Provenance: each value below was estimated by a machine-learned model emulating the named method, and none was calculated or measured. Some random noise has been added.

The predicted neutral-interstitial binding energy for a vacancy with two Ge on neighbouring lattice sites in silicon with one W atom in an interstitial position attached, using ML-predicted HSE06, is 3.0 eV.
ML-predicted HSE06 predicts the binding energy (separated minus paired, all defects neutral) for the nearest-neighbour configuration of an extra Nb atom between lattice sites and Ba at a site normally held by In in InGaZnO4 (P2/m) to be about 3.74 eV.
As for an interstitial Ti atom as a nearest neighbour of the Li_Al substitutional defect in θ-Al2O3 (remark: all defects neutral), the binding energy with ML-predicted HSE06 comes out at 10.1 eV.
What does ML-predicted r2SCAN give for the interfacial dopant segregation energy of Tl on Ge(111) with the Fe_i defect at the interface (remark: an idealized interface)? about -1.5 eV.
We consider the nearest-neighbour configuration of an extra Nb atom between lattice sites and interstitial W in HfO2 (P21/c), for which the ML-predicted HSE06 complex binding energy (sum of the two neutral formation energies minus that of the neutral pair) is 0.3 eV.
This section concerns the first-neighbour pair formed by one Cr atom in an interstitial position and one Ca atom in place of a host Si atom in SiGe, ordered as zinc blende (the real alloy is random) (remark: all defects neutral), whose defect-defect binding energy in ML-predicted HSE06 is 2.11 eV.
